Estimates, from a fitted model

For each compound: ML-estimated band gap [electron volts]; ML-estimated energy of formation [eV/atom]; ML-estimated characteristic Debye temperature [K]; ML-estimated atomic volume [Å³]; ML-estimated high-frequency dielectric constant
Ba2Mn0.85Co0.15Ag1.86Se2O2: 1.23, -1.7, 210, 20, 6.7
AgMgBr3 (silver magnesium bromide): 3.83, -1.3, 170, 26, 3.73
Zn2CdTeO6: 3.18, -1.5, 390, 11.9, 3.77
Bi2Br4O13: 3.87, -0.29, 230, 15.5, 4.10
Te0.1Mg0.9Fe2As2: 0.42, -0.36, 300, 16.0, 14.3
Os0.3Ni0.7P2 (osmium nickel phosphide): 0.51, -0.48, 550, 14.0, 18.0
Nd4(GeO4)3: 4.92, -3.0, 410, 13.6, 3.76
InGe2Bi3Se8: 0.73, -0.39, 180, 26, 16.8
H6PdAuN3F4: 2.57, -0.76, 240, 10.4, 3.06
Mo0.9W0.1Te2 (molybdenum tungsten telluride): 0.85, -0.29, 200, 25, 16.0
Ga2Ni0.7Mg0.3O4 (gallium nickel magnesium oxide): 4.01, -2.2, 580, 10.2, 3.60
WO2.69F0.31: 3.32, -2.2, 360, 12.9, 5.00
monoclinic Na2In2SiO6 (Cc, monoclinic): 3.90, -2.3, 410, 13.2, 2.91
Rb2Pr4Tl4S9 (rubidium praseodymium thallium sulfide): 2.20, -1.6, 190, 29, 6.1
Ca2Ti4Ga2O13 (calcium titanium gallium oxide): 3.50, -3.1, 540, 11.7, 4.44
MgCd0.8Zn3.2Se5 (magnesium cadmium zinc selenide): 2.67, -1.0, 250, 24, 5.6
Mg2PdN2 (magnesium palladium nitride): 1.14, -0.62, 470, 11.9, 7.8
CsZn2YCl2O3: 5.38, -2.4, 240, 22, 2.93
ZnS0.61Te0.39 (F-43m): 2.66, -0.8, 280, 23, 6.1
Tb0.1Gd0.9N (terbium gadolinium nitride): 1.30, -1.8, 430, 15.5, 10.2
tetragonal Cu0.99Ag0.01N3 (copper silver nitride) (I4_1/a, tetragonal): 4.08, 0.75, 230, 13.4, 4.71
BaCe2ZrN4 (barium cerium zirconium nitride): 1.63, -1.7, 340, 17.0, 8.1
Na0.96Rb0.04Br: 6.95, -1.9, 210, 27, 2.56
Rb2CuGeS4: 2.41, -0.9, 210, 27, 4.11
ZnSi0.65Sn0.35Cu2S4: 2.26, -0.66, 340, 18.8, 6.3
Cd7.2Co0.8B5O15F: 3.20, -2.0, 370, 11.6, 3.28
Cu0.01Bi0.4Ga1.6Te2S: 1.07, -0.50, 190, 29, 9.4
orthorhombic Li2TiWO6 (lithium titanium tungsten oxide) (Pnn2, orthorhombic): 3.50, -2.6, 510, 10.3, 4.79
CsRu0.08Nb0.92Se2O7: 3.19, -1.7, 260, 16.9, 3.70
Ba1.88Ta14.41Nb0.59O32: 0.27, -3.0, 390, 12.6, 7.9
CsZr6CdS14 (cesium zirconium cadmium sulfide): 1.87, -1.7, 250, 25, 6.3
rhombohedral platinum dibromide (R-3m, rhombohedral): 1.89, -0.32, 120, 27, 6.0